Estimated by a model fitted to DFT

3C-SiC in F-43m, substitutional S on the C site with one Cr atom in an interstitial position as its nearest neighbour by ML-estimated HSE06 => binding energy, neutral complex from neutral partners 0.27 eV